In place of calculations or measurements, all entries below give a machine-learned model's estimate of what the named method would yield. Some random noise has been added.

As for a vacancy whose nearest neighbours include one Bi and one Be in diamond-cubic Ge (Fd-3m) (remark: all defects neutral), the total binding energy with ML-HSE comes out at about 2.5 eV.
In the case of a Te substitutional on S complexed with a C substitutional on S (TeS–CS) in 2H-WS2 (P63/mmc), the association energy for neutral defects (isolated defects minus complex) from ML-HSE is 0.4 eV.
The interfacial work of separation (both surfaces relaxed, impurity retained by the one that binds it more strongly) that ML-r²SCAN assigns to CoAl(110) on Ta-ended tungsten carbide-type TaN(10-11) with oxygen at 13.3 atoms per nm² between them (remark: not checked against measurements) is 1.7 J m-2.
Method: ML-r²SCAN+rVV10; property: relaxed film-substrate work of separation; structure: Ta(110) on C-ended Ti3AlC(111) with oxygen at 0.71 monolayer coverage between them (remark: this method has passed no lab check, and failed one on pairs that react); value: 3.6 J m-2.
When a layer of Bi(0001) on a substrate of VC(001) with zirconium at a dose of 1.9e14 cm^-2 sandwiched between them (remark: this method has passed no lab check, and failed one on pairs that react) is treated with ML-r²SCAN+rVV10, the impurity-modified work of separation is 0.8 J m-2.
When an interstitial B atom paired with Mg incorporated on the Ge sublattice in zinc blende GeSi (ordered alloy structure) is treated with ML-HSE, the binding energy E$_b$ (neutral defects, energy cost of separating the pair) is 4.0 eV.
